ML-r²SCAN predicts that BaAuGa (P-6m2, no. 187) has a hyperbolic bandwidth of 0.000 eV.
ML-r²SCAN predicts that MgAl8 (I4/mmm) has a hyperbolic bandwidth of 0.000 eV.
ML-r²SCAN predicts that PtTa2Ru (P4mm) has a hyperbolic bandwidth of 0.000 eV.
ML-r²SCAN predicts that Ni3PdSn4 (P21/m) has a hyperbolic bandwidth of 0.000 eV.
ML-r²SCAN gives Sr2RhZn2 (C2/m, no. 12) a hyperbolic bandwidth of 0.000 eV.
ML-r²SCAN predicts that Mg15Nb16Zn (P4/mmm, no. 123) has a hyperbolic bandwidth of 0.000 eV.
ML-r²SCAN predicts that ScRhSi (Pnma, no. 62) has a hyperbolic bandwidth of 0.000 eV.
ML-r2SCAN+rVV10 predicts that copper silver selenide (C2/m, no. 12) has a hyperbolic bandwidth of 0.000 eV.
ML-r²SCAN predicts that ZrY2Rh (Immm, no. 71) has a hyperbolic bandwidth of 0.000 eV.
ML-r²SCAN predicts that MgCu8Zn2 (C2/m, no. 12) has a hyperbolic bandwidth of 0.000 eV.
ML-r2SCAN+U gives CuPdRh2S6 (Cmmm, no. 65) a hyperbolic bandwidth of 0.000 eV.
ML-r²SCAN predicts that LaZrIr4Si4 (Cc, no. 9) has a hyperbolic bandwidth of 0.000 eV.
ML-r²SCAN gives Ba4MgCd4In4Au9 (P63/m, no. 176) a hyperbolic bandwidth of 0.000 eV.
ML-r²SCAN gives La3Ni2Sn3 (Cmcm, no. 63) a hyperbolic bandwidth of 0.000 eV.
ML-r²SCAN gives La3Al7GeAu3 (R3, no. 146) a hyperbolic bandwidth of 0.000 eV.
ML-r²SCAN predicts that Mg6Zn4Ge9Pt6 (P4/nmm, no. 129) has a hyperbolic bandwidth of 0.000 eV.
ML-r²SCAN predicts that Cs5Ag4Pt (P4/mmm, no. 123) has a hyperbolic bandwidth of 0.002 eV.
ML-r²SCAN gives Sc2Ga4Mg (C2/m, no. 12) a hyperbolic bandwidth of 0.000 eV.
ML-r²SCAN gives Y9Sc3Pd2Au17 (C2/m) a hyperbolic bandwidth of 0.000 eV.
ML-r²SCAN predicts that NiAu5Zn6 (Immm, no. 71) has a hyperbolic bandwidth of 0.000 eV.
ML-r²SCAN predicts that Mg2Zn5Al (Pbam, no. 55) has a hyperbolic bandwidth of 0.000 eV.
ML-r²SCAN predicts that Al6Ge8Pd2S5 (Pnma, no. 62) has a hyperbolic bandwidth of 0.146 eV.
ML-r²SCAN predicts that SrAgTe2S4 (I-42m, no. 121) has a hyperbolic bandwidth of 0.001 eV.
ML-r²SCAN gives FeHf2Ga9 (P4/mmm, no. 123) a hyperbolic bandwidth of 0.000 eV.
ML-r²SCAN gives ZrZn3V2 (Cm, no. 8) a hyperbolic bandwidth of 0.000 eV.
ML-r²SCAN gives La2Be3In2Pt6 (Pnma, no. 62) a hyperbolic bandwidth of 0.000 eV.
ML-r²SCAN gives Pt8InLa2 (C2/m) a hyperbolic bandwidth of 0.000 eV.
ML-r²SCAN predicts that TiZr2Ag (P4mm, no. 99) has a hyperbolic bandwidth of 0.000 eV.
ML-r²SCAN gives ScGe3 (Cmcm) a hyperbolic bandwidth of 0.000 eV.
ML-r²SCAN gives La10Ag6Sn18Rh3 (P4mm, no. 99) a hyperbolic bandwidth of 0.000 eV.
ML-r²SCAN gives ScNi3In9 (R32) a hyperbolic bandwidth of 0.000 eV.
ML-r²SCAN gives LaPt4Sn2Al (R-3m, no. 166) a hyperbolic bandwidth of 0.000 eV.